Estimates from a network trained on simulations for materials that may not exist (not first-principles results):

Bi$_{2}$NaSbO$_{6}$ (R3), missing Na atom (VNa), in the growth limit that most favours this defect; ML-r²SCAN with HSE06 band edges (remark: further charges may be stable); defect formation energy at mid-gap: 0.00 eV
V2Hg3Se8 (Pbam), V on Hg's site, in the growth that favours it most; ML-r²SCAN with HSE06 band edges (remark: further charges may be stable); defect formation energy at mid-gap: 0.77 eV
Cd$_{3}$MgS$_{4}$ (P$\bar{4}$3m), vanadium atom occupying a Mg lattice site, in the growth limit that most favours this defect; ML-r²SCAN+rVV10 with HSE06 band edges (remark: further charges may be stable); defect formation energy at mid-gap: 0.50 eV
ZnSiN$_{2}$ (Pna2$_{1}$), Sc atom occupying a Zn lattice site (ScZn), in the growth limit that most favours this defect; ML-r²SCAN with HSE06 band edges (remark: further charges may be stable); defect formation energy at mid-gap: 0.99 eV
MgCd$_{3}$C$_{4}$O$_{12}$ (R$\bar{3}$), O interstitial (O$_{\mathrm{i}}$), in the growth limit that most favours this defect; ML-r²SCAN with HSE06 band edges (remark: further charges may be stable); defect formation energy at mid-gap: 2.93 eV
YSi$_{3}$N$_{5}$ (P2$_{1}$2$_{1}$2$_{1}$), interstitial F (F$_{\mathrm{i}}$), in the growth limit that most favours this defect; ML-r²SCAN with HSE06 band edges (remark: further charges may be stable); defect formation energy at mid-gap: 2.67 eV
La$_{4}$N$_{2}$Se$_{3}$ (C2/c), As atom occupying a Se lattice site (AsSe), in the growth limit that most favours this defect; ML-r²SCAN+rVV10 with HSE06 band edges (remark: further charges may be stable); defect formation energy at mid-gap: 0.88 eV
HfSe2O8 (C2/c), O vacancy, in the growth that favours it most; ML-r²SCAN with HSE06 band edges (remark: further charges may be stable); defect formation energy at mid-gap: 0.73 eV
Sn$_{7}$CaP$_{10}$ (P1), Ca interstitial (Ca$_{\mathrm{i}}$), in the growth limit that most favours this defect; ML-r²SCAN with HSE06 band edges (remark: further charges may be stable); defect formation energy at mid-gap: 1.06 eV
PbO (P4/nmm), Ag atom occupying a Pb lattice site (AgPb), in the growth limit that most favours this defect; ML-r²SCAN+rVV10 with HSE06 band edges (remark: further charges may be stable); defect formation energy at mid-gap: 0.81 eV
AgK$_{2}$Sb (Cmcm), Te atom occupying a Sb lattice site (TeSb), in the growth limit that most favours this defect; ML-r²SCAN+rVV10 with HSE06 band edges (remark: further charges may be stable); defect formation energy at mid-gap: 0.83 eV
Ba3Sc4O9 (R-3m), I on O's site, in the growth that favours it most; ML-r²SCAN with HSE06 band edges (remark: further charges may be stable); defect formation energy at mid-gap: 2.60 eV
La$_{2}$O$_{2}$Se (P$\bar{3}$m1), Cl atom occupying an O lattice site (ClO), in the growth limit that most favours this defect; ML-r²SCAN with HSE06 band edges (remark: further charges may be stable); defect formation energy at mid-gap: 0.61 eV
NaLaAl4S8 (Fddd), Pm on Na's site, in the growth that favours it most; ML-r²SCAN with HSE06 band edges (remark: further charges may be stable); defect formation energy at mid-gap: -0.76 eV
MgZn3Se4 (P-43m), Y on Zn's site, in the growth that favours it most; ML-r²SCAN with HSE06 band edges (remark: further charges may be stable); defect formation energy at mid-gap: 0.87 eV
Al$_{3}$In$_{3}$SiS$_{8}$ (P222), missing Al atom (VAl), in the growth limit that most favours this defect; ML-r²SCAN+rVV10 with HSE06 band edges (remark: further charges may be stable); defect formation energy at mid-gap: 1.01 eV
Pa$_{2}$O$_{4}$Te (R$\bar{3}$m), Nb atom occupying a Pa lattice site (NbPa); an ML model of the study of a defect (r²SCAN+rVV10, against HSE06's band edges, with one trapped carrier's self-interaction removed) (remark: further charges may be stable); formation energy of the defect with the Fermi level at mid-gap, under growth conditions that favour it: 1.35 eV
MgSiO3 (Pbca), Cl on O's site, in the growth that favours it most; ML-r²SCAN with HSE06 band edges (remark: further charges may be stable); defect formation energy at mid-gap: 1.65 eV
Be$_{2}$SrP$_{2}$ (P$\bar{3}$m1), Sr-on-Be antisite defect (SrBe), in the growth limit that most favours this defect; ML-r²SCAN+rVV10 with HSE06 band edges (remark: further charges may be stable); defect formation energy at mid-gap: 2.55 eV
laurionite-type BaOHCl, H interstitial (H$_{\mathrm{i}}$), in the growth limit that most favours this defect; ML-r²SCAN+rVV10 with HSE06 band edges (remark: further charges may be stable); defect formation energy at mid-gap: 0.88 eV
SnZnAsP (Cc), missing Zn atom (VZn), in the growth limit that most favours this defect; ML-r²SCAN with HSE06 band edges (remark: further charges may be stable); defect formation energy at mid-gap: 1.73 eV
CaF2 (Pnma), interstitial Po; an ML model of the study of a defect (r²SCAN, against HSE06's band edges) (remark: further charges may be stable); formation energy of the defect with the Fermi level at mid-gap, under growth conditions that favour it: 6.29 eV
MgSb$_{2}$O$_{4}$ (P4$_{2}$/mbc), N atom occupying a Sb lattice site (NSb), in the growth limit that most favours this defect; ML-r²SCAN with HSE06 band edges (remark: further charges may be stable); defect formation energy at mid-gap: 3.58 eV
ThNBr (P4/nmm), Se on Br's site, in the growth that favours it most; ML-r²SCAN+rVV10 with HSE06 band edges (remark: further charges may be stable); defect formation energy at mid-gap: 0.24 eV